| formula | space group | method | remark | result |
|---|---|---|---|---|
| Fm-3m Cu(100) on Pnma Cd2GeAs4(100) | - | ML-r2SCAN+rVV10 with HSE06 band edges | this method failed a lab check | electron barrier 0.5 eV |
| monoclinic Fe₂S₅ | C2/m | ML-r2SCAN and r2SCAN+rVV10 | - | electronic permittivity 16 |
| triclinic ZnC₆La₃NH₁₄Cl | P1̄ | ML-HSE06 hybrid DFT | - | predicted band gap 2.9 eV |
| orthorhombic Y₂Rh₂Ti | Immm | ML-r2SCAN meta-GGA | - | bulk modulus 110 GPa |